Estimated by a model fitted to DFT

Q: What does estimated r²SCAN+rVV10 give for perovskite GdScO3(100) deposited on antiperovskite K3OI(100)?
A: The work of separation (WoS) is 1.45 J/m².

Q: What does estimated r²SCAN+rVV10 give for cubic V3Sb(100) deposited on tetragonal PtS(101) (remark: this method failed a lab check: work of separation)?
A: The work of separation (WoS) is 2.8 J/m².